Estimates, from a fitted model

Columns: ML-estimated bandgap [eV]; ML-estimated atomic volume Ω [Å³]
BeAg1.2Na0.8SnSe4: 1.61 25
Cu$_{0.08}$In$_{0.92}$Cr$_2$Se$_4$ (Fd$\bar{3}$m): 0.93 22
Rb$_2$Sr$_2$Ge$_2$O$_7$: 4.84 17.4
TlPS$_2$: 2.41 25
Zr$_{0.2}$Sn$_{0.8}$O$_2$: 4.15 11.9
K$_4$Li$_2$Fe$_2$Si$_6$Se$_{17}$: 1.93 26
Cs$_2$Sn$_{0.96}$Te$_{0.04}$Cl$_6$: 4.15 31
GaP0.8Sb0.2: 1.79 22
LuZnAsO: 1.79 16.7
CdAl$_{1.92}$In$_{0.08}$S$_4$: 3.81 23
Li3DySn3Se8: 1.41 24
Cd$_{0.57}$Hg$_{0.43}$Te: 0.50 34
CsTe$_2$Sb$_3$O$_{12}$: 3.71 15.4
Ga1.37Fe0.63O3: 2.67 10.3
GeGa3SbTe7: 0.86 31
Ca$_7$H$_{12}$I$_2$: 3.77 15.1
Mo$_{0.995}$Ga$_{0.005}$Se$_2$: 1.42 20
SrSm2Te4: 1.43 35
Ba$_2$MgHg$_2$S$_5$: 2.21 26
Zn$_{0.1}$Mn$_{0.9}$Ga$_2$Se$_4$: 2.53 25
Sc0.6Co2.4SbO6: 2.48 10.9
In$_{1.9}$Cu$_{0.1}$Se$_{2.8}$: 1.45 28
Sc$_2$HgO$_4$: 3.61 12.9
As2S6SbTl (P21, No. 4): 1.92 25